Crystal, Method, Remark, "Conduction band offset (CBO, the insulator relative to the semiconductor) [eV]"
Si channel with an a-Ca0.9Zn0.1O dielectric, "ML-r2SCAN with hybrid band edges, after melting in r2SCAN", this method failed a lab check, 0.9
GaN channel with an a-Ge0.6Ga0.4O1.8 dielectric, ML-r2SCAN with hybrid band edges, a learned potential made the glass; this method failed a lab check, 0.8